K(110) on La2SiO5(100) (X1 oxyorthosilicate structure)
functional: ML-r2SCAN+rVV10
remark: this method failed a lab check
interfacial cleavage energy: 0.53 J/m^2

LiGeBr3 in Cmcm, #63
functional: ML-r2SCAN+rVV10
electron band mass: 0.44 mₑ

HfSc2Ti3N6 in P4/nmm, #129
functional: ML-r2SCAN+rVV10
modulus of rigidity (G): 197 GPa

BaSnO3 in Pm-3m, #221, substitutional Cl impurity at the O site
functional: ML-r2SCAN with HSE06 band edges
remark: further charges may be stable
trap level Et − Ev (+/0): 2.52 eV

(10-10) SrMnInSn4Pt3 surface in P3m1, #156
functional: ML-RPBE
adsorption energy of OH calculated with the RPBE functional: -0.76 eV

Sc4MgN3 in P63/mmc, #194
functional: ML-r2SCAN meta-GGA
modulus of rigidity (G): 73 GPa

non-crystalline 93Al2O3·7Y2O3
functional: ML-r2SCAN meta-GGA
remark: a learned potential made the glass
εs: 9.2

CsAl3SnSb2 in Ama2, #40
functional: ML-r2SCAN+rVV10
electron band mass: 0.29 mₑ

LiBO2 in R-3c, #167
functional: ML-HSE06 hybrid DFT
predicted Eg: 7.19 eV

SbSnO4F in C2/m, (20-1) surface, from the bulk band edges
functional: ML-r2SCAN meta-GGA
E_vac − E_VBM: 9.39 eV

Y2Pd4TiSi in P-3m1, #164
functional: ML-r2SCAN meta-GGA
plasma energy ħω_p: 3.79 eV

Rh (001)–polar orthorhombic hafnia-type ZrO2 (100) interface
functional: ML-r2SCAN+rVV10 with HSE06 band edges
electron barrier height: 1.98 eV

non-crystalline 85.9ZnO·6In2O3·5.4GeO2·2.7La2O3
functional: ML-r2SCAN+rVV10
remark: a learned potential made the glass
elastic modulus: 91 GPa

Li20Sc21Al3Cu2Pd14Rh4 in I-4m2, #119
functional: ML-r2SCAN+rVV10
modulus of rigidity (G): 32.2 GPa

Al2AsP in Cm, #8, antisite As on the Al sublattice
functional: ML-r2SCAN+rVV10 with HSE06 band edges
remark: further charges may be stable
trap level Et − Ev (+/0): 1.23 eV

CaZn2SnSi in I-4m2
functional: ML-r2SCAN meta-GGA
predicted Eg: 0.00 eV

K6(O2)Br4 in R-3c, #167
functional: ML-r2SCAN+U
remark: without LO-TO splitting
highest phonon wavenumber at q = 0 (without LO–TO splitting): 490 cm^-1

amorphous Si81Sr19 oxynitride with 16% N
functional: ML-r2SCAN with HSE06's shift
remark: a learned potential made the glass; this method failed a lab check
predicted Tauc gap energy ET: 5.75 eV

Ti (10-10)/1L-PtTe2
functional: ML-r2SCAN+rVV10 with HSE06 band edges
remark: this method failed a lab check
electron barrier height: 1.32 eV

Al2Co3BiS9 in P3
functional: ML-r2SCAN meta-GGA
E_form: -0.67 eV/atom

Ti5Rh2In4 in Pbam, #55
functional: ML-r2SCAN meta-GGA
E_form: -0.49 eV/atom

crystalline TiRh in contact with HfSiO4, interfacial oxygen 2 nm⁻²
functional: ML-r2SCAN meta-GGA
remark: a learned potential made the glass; this method failed a lab check
effective work function: 4.36 eV

GdMgInO4 in Pnma, #62
functional: ML-r2SCAN meta-GGA
bulk modulus K: 147 GPa

chalcopyrite CuInTe2, neutral Te-site vacancy, tellurium chemical potential at its upper limit
functional: ML-r2SCAN+rVV10
energy of formation: 2.31 eV